Estimates, from a fitted model

ML-estimated Youngs modulus [gigapascals]:
Lu2Si2S7 (space group C2/m) = 68
indium sulfide In4S3 = 49.6
Mn1.61Nb1.39 intermetallic (space group P63/mmc) = 224
zirconium titanium oxide Zr1.04Ti0.96O4 = 224
Sr4Ni0.5Sc0.5MoO8 = 151
Ti2Ta8C9N (space group Fm-3m) = 496
Na2O2Sr = 104
hafnium lutetium oxide Hf2Lu2O7 = 245